Estimates for ideal, clean interfaces

{"compound": "K₂UO₄(001) grown on AgCl(100)", "method": "ML-estimated r2SCAN+rVV10", "work of separation [J/m²]": 0.41}
{"compound": "Cu₂O(110) grown on SiSe₂(010)", "method": "ML-estimated r2SCAN+rVV10", "work of separation [J/m²]": 0.74}
{"compound": "Ca(111) grown on RbF(100)", "method": "ML-estimated r2SCAN+rVV10", "remark": "this method failed a lab check: work of separation", "work of separation [J/m²]": 0.3}
{"compound": "Ba(110)/LaAlO₃(10−10)", "method": "ML-estimated r2SCAN+rVV10", "remark": "this method failed a lab check: a work of adhesion's change between two substrates", "work of separation [J/m²]": 0.93}
{"compound": "Ir(100) grown on LaFeO₃(100)", "method": "ML-estimated r2SCAN+rVV10", "remark": "this method failed a lab check: work of separation", "work of separation [J/m²]": 2.03}
{"compound": "TiSb₂(101) grown on Hf(0001)", "method": "ML-estimated r2SCAN+rVV10", "work of separation [J/m²]": 3.09}
{"compound": "P(010) grown on cubic GaN(100)", "method": "ML-estimated r2SCAN+rVV10", "work of separation [J/m²]": 2.02}
{"compound": "P-3m1 Ag2F(01-11) on Fm-3m BaF2(110)", "method": "ML-estimated r2SCAN+rVV10", "remark": "this method failed a lab check: work of separation", "work of separation [J/m²]": 0.64}
{"compound": "PrCd(100) grown on CoAl₂O₄(100)", "method": "ML-estimated r2SCAN+rVV10", "remark": "this method failed a lab check: work of separation", "work of separation [J/m²]": 3.36}
{"compound": "PdGa(110) grown on AgAlO₂(10-10)", "method": "ML-estimated r2SCAN+rVV10", "remark": "this method failed a lab check: work of separation", "work of separation [J/m²]": 1.23}
{"compound": "Pt(110) grown on Y₂C₃(100)", "method": "ML-estimated r2SCAN+rVV10", "work of separation [J/m²]": 4.41}
{"compound": "Pd₄Se(100) grown on Ca₃BN₃(110)", "method": "ML-estimated r2SCAN+rVV10", "remark": "this method failed a lab check: work of separation", "work of separation [J/m²]": 1.97}